Estimated by a model fitted to DFT

Hf0.5Zr0.5O2 in hafnia's polar orthorhombic form, with Hf and Zr in alternate (001) planes, nearest-neighbour configuration of substitutional Si on the Hf site and Ga at a site normally held by O by surrogate HSE06 -> binding energy (positive if they attract) (Ga_O(+3) + Si_Hf(0) → Ga_O–Si_Hf(+3)) 2.66 eV
bixbyite In2O3 [Ia-3], Be atom at an interstitial site next to interstitial Ni by ML-HSE06 (remark: shallow levels aren't counted) -> transition level above valence band (+3/+2) 1.5 eV
ferroelectric orthorhombic HfO2, Ba on Hf's site next to Lu on Hf's site by ML-predicted HSE06 -> binding energy for Ba_Hf(0) + Lu_Hf(-1) → Ba_Hf–Lu_Hf(-1) 0.2 eV
MoS2 [P63/mmc], Ni migration by the interstitial mechanism, bulk 2H, charge +1 by ML-estimated HSE06 -> rate-limiting migration barrier 0.63 eV
GeO2 [P42/mnm], Be_int in the +2 charge state, rutile by ML-r2SCAN -> rate-limiting migration barrier 0.62 eV
wurtzite AlN [P63mc], Ti_Al substitutional defect next to one K atom in place of a host Al atom by ML-HSE06 -> Fermi-level-dependent binding energy at the conduction band's bottom -0.38 eV
zinc-blende GaAs [F-43m], Sn-on-Ga substitution directly beside the Sb-on-Ga substitution by ML-HSE06 -> pair binding energy for a Fermi level at mid-gap -0.59 eV
α-Al2O3, Co interstitial paired with a Fe atom at an interstitial site by ML-HSE06 -> binding energy of the complex formed via Co_i(+1) + Fe_i(+1) → Co_i–Fe_i(+2) -0.01 eV